# Machine-learning estimates for known or invented materials (not calculations)

[ML-r²SCAN] Sr2CaGe2O7 (P-42_1m): hole effective mass = 7.2 m0
[ML-r²SCAN] ZnAl2Se2Po2 (C2): hole effective mass = 0.52 m0
[ML-r²SCAN] Na4Be2SnGe6O18·2H2O (C2/c): hole effective mass = 11.2 m0
[ML-r²SCAN] ZnPb3S2F4 (Pbca): hole effective mass = 1.23 m0
[ML-r²SCAN] Cd5Ge3O11 (P2/c): hole effective mass = 3.6 m0
[ML-r²SCAN] SnAl2O4 (Pbcn): hole effective mass = 1.66 m0
[ML-r2SCAN+rVV10] Cs2RbTaTe4 (I-42m): hole effective mass = 1.07 m0
[ML-r2SCAN+rVV10] RhSBr (P32): hole effective mass = 2.71 m0
[ML-r2SCAN+U] LaCuZnNbO6 (Pc): hole effective mass = 8.2 m0
[ML-r²SCAN] Ra2HfSnO6 (Fm-3m): hole effective mass = 2.32 m0
[ML-HSE06 with spin-orbit coupling where it matters, averaged at 300 K, over all directions] SrZn15S16 (P6/m): average hole effective mass (HSE06) = 1.15 m0
[ML-r2SCAN+U+rVV10] MgMnF6 (R-3): hole effective mass = 7.9 m0
[ML-r2SCAN+rVV10] Cs6K2SiP3S18 (P-1): hole effective mass = 8.5 m0
[ML-r2SCAN+rVV10] Li14H28N2O4 (P-1): hole effective mass = 6.9 m0
[ML-r2SCAN+U] Sr2AlMoO6 (I4/mmm): hole effective mass = 3.5 m0
[ML-r²SCAN] Lu3TaAl2O10 (Cmcm): hole effective mass = 1.98 m0
[ML-r2SCAN+rVV10] N24H40O6 (P-1): hole effective mass = 13.0 m0
[ML-r2SCAN+rVV10] PBrF8 (Pcca): hole effective mass = 15.1 m0
[ML-r2SCAN+rVV10] Cu3SbTe3 (R-3): hole effective mass = 0.42 m0
[ML-r2SCAN+rVV10] C11H15N3O2 (C2/c): hole effective mass = 8.1 m0
[ML-r2SCAN+rVV10] La2ZnSe4 (Fd-3m): hole effective mass = 1.07 m0
[ML-r2SCAN+rVV10] C24H32N8O6S2 (P-1): hole effective mass = 10.5 m0
[ML-r2SCAN+rVV10] KTbZnTe3 (Cmcm): hole effective mass = 0.44 m0
[ML-r2SCAN, averaged at 300 K, over all directions] HfWO4 (Pnna): average hole effective mass = 4.0 m0
[ML-r2SCAN+rVV10] Th2AgSn3Te8Pb2 (P2/m): hole effective mass = 0.36 m0
[ML-r2SCAN+U] KNiPO4·H2O (Pmn2_1): hole effective mass = 9.1 m0
[ML-r²SCAN] Rb2Tm2US6 (C2/m): hole effective mass = 20.0 m0
[ML-r2SCAN+rVV10] C4H8CaO10P2 (Imma): hole effective mass = 8.7 m0
[ML-r²SCAN] KLiTb6O10 (Pna2_1): hole effective mass = 5.2 m0
[ML-r²SCAN] Ba4Zn8Sb6O3 (P2_13): hole effective mass = 0.50 m0
[ML-r2SCAN+rVV10] RbSr4P3O (I4/mcm): hole effective mass = 1.20 m0
[ML-r2SCAN, averaged at 300 K, over all directions] Cs2La3Zn3CuO10 (R3): average hole effective mass = 2.41 m0